ML estimates for possibly hypothetical materials (not simulated directly)

We ran ML-DFT-r2SCAN on a neutral Sb vacancy in ZrTi4NbSb8 [Amm2] (Sb-rich) and found that its formation enthalpy is 1.72 eV.
We ran ML-DFT-r2SCAN on a Vac(Cd)× center in cubic CdZn26S27 [F-43m] (Cd-rich) and found that its formation enthalpy is 4.00 eV.
When a Vac(N)× center in trigonal Sc3Ti6N8 [P-31m] (N-rich) is calculated with ML-DFT (LDA), the formation enthalpy is 3.81 eV.
We ran ML-DFT-r2SCAN on a Vac(Mn)× center in tetragonal MnSnO4 [I41md] (Mn-rich) and found that its formation enthalpy is 11.32 eV.
We ran ML-DFT-r2SCAN on a neutral Sc vacancy in Sc2S3 [Fddd] (Sc-rich) and found that its formation enthalpy is 8.36 eV.
We ran ML-DFT-r2SCAN on a neutral Te vacancy in Li3Cd3Te2S3 [P31m] (Te-rich) and found that its formation enthalpy is 0.36 eV.
When a Vac(Ta)× center in cubic Ta3Ba [Pm-3n] (Ta-rich) is calculated with ML-DFT-r2SCAN, the formation enthalpy is 1.67 eV.
We ran ML-DFT-r2SCAN on a neutral La vacancy in LaIrCo4 [Pmma] (La-rich) and found that its formation enthalpy is 3.45 eV.
We ran ML-r2SCAN+rVV10 on a Vac(Al)× center in cubic Sb7AlP8 [F-43m] (Al-rich) and found that its formation enthalpy is 2.69 eV.
We ran ML-DFT-r2SCAN on a neutral N vacancy in Ge4TaN4 [I4/m] (N-rich) and found that its formation enthalpy is 1.64 eV.
We ran ML-r2SCAN+U on a Vac(P)× center in orthorhombic Mn2(PO4)N [Pna21] (P-rich) and found that its formation enthalpy is 9.40 eV.
When a Vac(Ir)× center in trigonal SrFe2IrPd5Pt6 [P3m1] (Ir-rich) is calculated with ML-DFT-r2SCAN, the formation enthalpy is 0.81 eV.
We ran ML-r2SCAN+rVV10 on a Vac(Cs)× center in rhombohedral CsCuTe [R-3] (Cs-rich) and found that its formation enthalpy is 2.12 eV.
When a Vac(Mg)× center in tetragonal Mg3TiO3N [P4/mmm] (Mg-rich) is calculated with ML-DFT-r2SCAN, the formation enthalpy is 1.20 eV.
We ran ML-DFT-r2SCAN on a Vac(Be)× center in tetragonal Ni4Be3Ge [P4/mmm] (Be-rich) and found that its formation enthalpy is 0.97 eV.
We ran ML-DFT-r2SCAN on a Vac(Sn)× center in orthorhombic HfSn3O8 [Immm] (Sn-rich) and found that its formation enthalpy is 12.19 eV.
When a neutral Mn vacancy in MnBO3 [R-3c] (Mn-rich) is calculated with ML-r2SCAN+U, the formation enthalpy is 6.97 eV.
We ran ML-DFT-r2SCAN on a neutral N vacancy in Ca3Al22N24 [P-3m1] (N-rich) and found that its formation enthalpy is 4.56 eV.
When a Vac(S)× center in monoclinic Sr5In4Te4S7 [P21/c] (S-rich) is calculated with ML-r2SCAN+rVV10, the formation enthalpy is 2.35 eV.
When a Vac(Te)× center in rhombohedral ordered K0.75Rb2.25Y3ThTe8 [R-3m] (Te-rich) is calculated with ML-DFT-r2SCAN, the formation enthalpy is 3.83 eV.
We ran ML-DFT-r2SCAN on a Vac(Li)× center in trigonal SrLiAl2Ir [P3m1] (Li-rich) and found that its formation enthalpy is 0.84 eV.
We ran ML-r2SCAN+rVV10 on a Vac(Zn)× center in tetragonal ordered Zn0.5Cd0.5Te [I-42d] (Zn-rich) and found that its formation enthalpy is 2.62 eV.
We ran ML-DFT-r2SCAN on a Vac(Sc)× center in tetragonal Ca3Sc2Ga5Pd12 [I41/amd] (Sc-rich) and found that its formation enthalpy is 3.04 eV.
We ran ML-DFT-r2SCAN on a Vac(Na)× center in orthorhombic NaIn2Ga [Pnma] (Na-rich) and found that its formation enthalpy is 0.93 eV.
We ran ML-r2SCAN+rVV10 on a neutral As vacancy in SrAs [Immm] (As-rich) and found that its formation enthalpy is 1.71 eV.
We ran ML-DFT-r2SCAN on a Vac(P)× center in triclinic barium pyrophosphate [P-1] (P-rich) and found that its formation enthalpy is 11.32 eV.
When a Vac(Sr)× center in hexagonal Sr2ScGa3Ge [P63/mmc] (Sr-rich) is calculated with ML-DFT-r2SCAN, the formation enthalpy is 2.03 eV.
When a Vac(Ir)× center in tetragonal LiFe7Ir24 [I4/mmm] (Ir-rich) is calculated with ML-DFT-r2SCAN, the formation enthalpy is 1.34 eV.
We ran ML-DFT-r2SCAN on a Vac(Ca)× center in orthorhombic Cs5Ca [Cmmm] (Ca-rich) and found that its formation enthalpy is 0.25 eV.
When a Vac(Sr)× center in trigonal SrCaNi3 [P3m1] (Sr-rich) is calculated with ML-DFT-r2SCAN, the formation enthalpy is 1.90 eV.
We ran ML-DFT-r2SCAN on a Vac(B)× center in rhombohedral Ba3In(BO3)3 [R-3] (B-rich) and found that its formation enthalpy is 9.12 eV.
We ran ML-DFT-r2SCAN on a neutral O vacancy in AuInO2 [P63/mmc] (O-rich) and found that its formation enthalpy is 3.53 eV.